Estimated by a model fitted to DFT

At the estimated r²SCAN+rVV10 level, a NbN(10-11) [P-6m2]/SnSe₂(0001) [P-3m1] junction (remark: this method failed a lab check: work of separation) shows a work of separation of 2.77 J/m².
At the estimated r²SCAN+rVV10 level, a CoSi(111) [P2₁3]/MgPSe₃(0001) [R-3] junction (remark: this method failed a lab check: work of separation) shows a work of separation of 1.66 J/m².
According to estimated r²SCAN+rVV10, a Ta₂B(101) [I4/mcm]/CaH₂(011) [Pnma] junction (remark: this method failed a lab check: work of separation) has a work of separation of 2.22 J/m².
At the estimated r²SCAN+rVV10 level, Fm-3m Pd(110) on I-42m Cu2CdSnS4(001) (remark: this method failed a lab check: work of separation) shows a work of separation of 1.66 J/m².